Machine-learning estimates, not calculations

compound & symmetry & case & functional & remark & result \\
\hline
polar orthorhombic HfO2 & Pca21 & C at an O site next to W substituting for Hf & ML-predicted HSE06 & shallow levels aren't counted & 0/-1 level, VBM-referenced 3.86 eV \\
4H-SiC & - & nearest-neighbor pair of interstitial Na and a S_C substitution & ML-estimated HSE06 & - & reaction energy gain for S_C(+2) + Na_i(+1) → S_C–Na_i(+3) -0.91 eV \\